ML estimates for known or invented materials

Q: What does ML-r2SCAN on a learned potential's paths give for Ba diffusing interstitially in BaSiO₃ in P4mm, #99 (ion charge: 2, path: the easiest)?
A: The activation barrier for hopping is 0.67 eV.

Task: estimate the ML-r2SCAN+rVV10 result for melt-quenched amorphous Ti₂₂.₃Hf₁₁O₆₆.₇ (remark: a learned potential made the glass).
Answer: energy of formation ΔEf -3.45 eV/atom

Task: estimate the ML-r²SCAN result for CoNi₆GeB₃Mo₃ in P4̄2m, #111.
Answer: estimated VBM–CBM gap 0.00 eV

Q: What does ML-r2SCAN+U give for CrV₂O₆ in Amm2, #38 (remark: without LO-TO splitting)?
A: The maximum zone-center phonon frequency (no LO-TO splitting) is 891 cm⁻¹.